Surrogate-model predictions

At the ML-HSE06 level, a single Na atom replacing Al paired with Cl at a site normally held by O at nearest-neighbour distance in corundum (Al2O3) shows a fixed-charge binding energy for Cl_O(+1) + Na_Al(0) → Cl_O–Na_Al(+1) of 1.4 eV.
At the ML-predicted HSE06 level, Nb on Hf's site next to a vacancy of O in polar orthorhombic HfO2 shows a pair binding energy for a Fermi level at mid-gap of 0.01 eV.
At the ML-HSE06 level, a nearest-neighbor pair of a zirconium atom occupying a gallium site and tin replacing a gallium atom in wurtzite GaN (space group P63mc) shows a binding energy (Fermi level at mid-gap) of -0.45 eV.
According to ML-HSE06, a complex of tellurium at an antimony site and yttrium in place of one gallium atom in zinc-blende GaSb has a charge-neutral pair binding energy of 0.21 eV.
At the ML-HSE06 level, a Se_As substitution next to a Si_Ga substitution in cubic GaAs (remark: shallow levels aren't counted) shows a E_C − ε(+2/0) of 0.24 eV.
According to estimated HSE06, Sr at a site normally held by Ge next to the Ta-on-Ge substitution in tetragonal GeO2 (remark: shallow levels aren't counted) has a transition level above valence band (+2/+1) of 0.12 eV.
According to surrogate HSE06, Cd on Ga's site next to F on O's site in monoclinic Ga2O3 has a E_B (neutral) of 4.08 eV.
According to ML-predicted HSE06, substitutional Ga on the B site directly beside interstitial H in cubic BN has a binding energy of the pair in charge state +1 of 0.45 eV.
At the estimated HSE06 level, Ag on interstitial sites in charge state +2 in zinc-blende ZnSe shows a kinetic barrier to long-range diffusion of 0.48 eV.
At the surrogate HSE06 level, a Cl_S substitution paired with gallium substituting for tungsten in 2H-WS2 shows a binding energy (positive if they attract) (Fermi level at the valence band's top) of 0.99 eV.
At the estimated HSE06 level, the Al_Sc-P_O pair in bixbyite Sc2O3 shows a binding energy (positive if they attract) (between neutral defects) of 0.92 eV.
According to ML-predicted HSE06, a complex of Na at a C site and Zn on the C site in diamond has a E_B (neutral) of 7.07 eV.
At the ML-estimated HSE06 level, the nearest-neighbour pair of substitutional Si on the Ga site and substitutional As on the O site in crystalline InGaZnO4, with Ga and Zn ordered in rows shows a binding energy for As_O(+2) + Si_Ga(+1) → As_O–Si_Ga(+3) of -0.47 eV.
According to estimated HSE06, Ge on Si's site next to a vacancy of Si in hafnon, HfSiO4 has a binding energy (positive if they attract) (Ge_Si(+1) + v_Si(0) → Ge_Si–v_Si(+1)) of 0.52 eV.
At the surrogate HSE06 level, the Te_Si-Li_i pair in diamond cubic Si (space group Fd-3m) (remark: shallow levels aren't counted) shows a position of the +3/+2 level above the VBM of 0.23 eV.
At the ML-estimated HSE06 level, a niobium substitutional on copper neighboring vanadium at an interstitial site in cuprous oxide (Cu$_2$O) (space group Pn-3m, cubic) (remark: shallow levels aren't counted) shows a (2+/3+) triple donor level above the valence band of 0.18 eV.